Output of a DFT surrogate for known or invented materials (not simulated directly)

| Formula | Space group | Theory | Debye temperature from the mean lattice vibrational frequency [K] |
|---|---|---|---|
| BaPtGe$_3$ | I4mm, tetragonal | ML-r²SCAN | 244 |
| ZnCoO$_2$ | P2$_1$/m, monoclinic | ML-r²SCAN+U | 590 |
| Hg9In3S2 | C2/m | ML-r²SCAN | 156 |
| praseodymium gold silicide PrAu2Si2 | I4/mmm, #139 | ML-r²SCAN | 310 |
| Cs$_3$Sc$_3$SnS$_8$ | R-3m, rhombohedral | ML-r²SCAN | 344 |
| LiMgGa$_3$H$_{12}$ | P2$_1$/c, monoclinic | ML-r²SCAN | 1517 |
| Y$_2$ZnAg$_2$HgTe$_6$ | C2/m, monoclinic | ML-r²SCAN+rVV10 | 182 |
| Pb(SeO3)2 | Pmmn | ML-r²SCAN | 650 |